Q: What does an ML model of a dielectric-dependent hybrid with spin–orbit coupling give for β-In0.25Ga1.75O3/β-Al0.75Ga1.25O3 on β-Al1.25In0.5Ga0.25O3(−201) (remark: this method failed a lab check)?
A: The conduction-band offset (β-Al0.75Ga1.25O3 minus β-In0.25Ga1.75O3) is 0.57 eV.

Task: estimate the ML-rev-vdW-DF2 result for YTiNiMoAs4 (P1).
Answer: formation enthalpy -0.75 eV/atom

Q: What does ML-DFT-r2SCAN give for LiGdO2 (P21/c, no. 14) (temperature: 300 K)?
A: The k_L (no isotope scattering) is 4.1 W m-1 K-1.

Q: What does ML-HSE06 with spin–orbit coupling give for the interface of GaSb with Hg0.375Cd0.625S0.3125Te0.6875 grown on GaSb(001) (remark: this method failed a lab check)?
A: The conduction-band offset (Hg0.375Cd0.625S0.3125Te0.6875 minus GaSb) is -0.60 eV.

Task: estimate the ML-r²SCAN+rVV10 with HSE06 band edges result for 1L-ZrSe2 contacted by TaN(110) (remark: this method failed a lab check).
Answer: electron Schottky barrier 0.25 eV

Q: What does ML-HSE06 with spin–orbit coupling give for Al0.25Ga0.75As0.875P0.125/In0.8125Al0.125Ga0.0625P on Al0.1875Ga0.8125As(110) (remark: this method failed a lab check)?
A: The conduction-band offset (In0.8125Al0.125Ga0.0625P minus Al0.25Ga0.75As0.875P0.125) is -0.19 eV.

Task: estimate the ML-r²SCAN, quasi-harmonic to first order result for C12H16O7 (P-1, no. 2).
Answer: mean linear thermal expansion coefficient at 300 K from r2SCAN 23.3 ppm/°C

Task: estimate the ML-r²SCAN with HSE06 band edges result for B substituting for Ge (B_Ge) in GeO2 (P21/c, no. 14) (in the growth limit that most favours this defect) (remark: further charges may be stable).
Answer: midgap formation energy 1.92 eV

Task: estimate the ML model of a dielectric-dependent hybrid with spin–orbit coupling result for the interface of β-Al0.25In0.5Ga1.25O3 with β-Al0.75In0.5Ga0.75O3 grown on β-Ga2O3(−201) (remark: this method failed a lab check).
Answer: conduction-band offset (β-Al0.75In0.5Ga0.75O3 minus β-Al0.25In0.5Ga1.25O3) 0.24 eV

Task: estimate the ML model of the study of a defect (r²SCAN+rVV10, against HSE06's band edges) result for interstitial Fe (Fe_i) in MgZn2Te3 (Cc, no. 9) (remark: further charges may be stable).
Answer: energy of formation of the defect with the Fermi energy at the gap centre, in the growth limit that favours it 2.24 eV

Q: What does ML-DFT-r2SCAN give for CuIrO3 (P-1, no. 2)?
A: The G is 57 GPa.

Task: estimate the ML-DFT-HSE06 result for a-Ge0.07Si0.08As0.26S0.59 (remark: a learned potential made the glass).
Answer: estimated E_g excluding tail states 2.89 eV

Q: What does ML-r²SCAN+rVV10 give for a film of orthorhombic MoP2(111) on hexagonal SrPd5(10-10) (remark: this method failed a lab check)?
A: The ideal work of separation (W_sep) is 3.20 J/m².

Task: estimate the ML-DFT-r2SCAN result for LaMg2GaO5 (P-1) (temperature: 300).
Answer: mean κ_lat at 300 K with no phonon–isotope scattering (r2SCAN phonon BTE) 3.3 W m-1 K-1

Q: What does ML-r²SCAN+rVV10 with HSE06 band edges give for the hexagonal NdGa2(10-12)/zinc-blende ZnTe(100) interface (remark: this method failed a lab check; 4f levels left out)?
A: The electron Schottky barrier is 1.15 eV.

Task: estimate the ML-DFT-r2SCAN result for a neutral Pd monovacancy (V_Pd) in YPd6Ga (P4/mmm, no. 123) (Pd-rich growth conditions).
Answer: E_form 0.99 eV